Estimates, from a fitted model

Columns: ML-estimated band-gap energy [electronvolts]; ML-estimated thermal conductivity [W/(cm K)]; ML-estimated electronic dielectric constant; ML-estimated volume per atom [Å³]
V2CeLaO8: 2.12 0.0306 3.96 14.5
Li2GeW3O8: 1.44 0.0439 5.2 10.6
CdTlAsS3: 2.19 0.0058 6.7 25
BaSeS2: 2.17 0.0134 5.8 26
LiYbS2: 2.70 0.0270 5.3 19.6
Sr3Mn2O7: 1.39 0.0238 5.5 12.5
In0.34Ga0.66N: 2.20 0.323 5.5 12.7
Zn4GeAs4: 0.97 0.0256 13.3 21
W0.3Mo0.7Se2: 1.55 0.245 13.1 20
CsPS3: 3.03 0.0099 3.73 30
Ti2Gd2Se2O5 (I4/mmm): 1.18 0.0242 6.7 15.9
InCuSTe: 1.17 0.0282 8.6 25
RbZn4Ga5S12: 3.28 0.0211 4.99 22
SnH8Br6N2: 2.87 0.0107 3.20 17.5
Tl0.95Cs0.05FeI3: 2.28 0.00492 5.2 35
GaSb0.16P0.84: 1.82 0.166 9.9 21
Cr0.7V0.3ZnO3 (P63cm): 2.07 0.0274 4.73 10.9
SrSeO3.95Te0.05 (P21/c): 4.49 0.0224 2.88 14.7
K2V0.6Nb0.4AgTe4: 0.85 0.0055 6.9 34
Zn0.23Ca2.77O4: 4.69 0.0429 3.39 13.5
MnTa2Na2O7: 2.89 0.0159 3.83 12.3
Ru3MnBiO8: 0.46 0.0299 10.9 11.4
MnEr3K5Se8: 2.42 0.0142 4.80 29
Ba4ClO8Sb3: 3.20 0.0124 3.67 21
K0.3Lu2S0.0876O2.8324: 5.28 0.0321 3.75 14.4
SrRbCl3: 7.59 0.0129 2.45 33
Sn0.63Ge0.37O2: 3.92 0.384 3.90 10.9
In4Bi3S9.25O0.75: 1.46 0.0075 9.2 23
Al4Pr3BaNO10: 4.43 0.0205 3.58 14.0
Nd3CoN2O3: 1.14 0.0301 6.3 14.0
Br4K6O: 3.62 0.0097 2.36 33
Ca3Si0.9Ge0.1O: 0.83 0.0153 13.5 21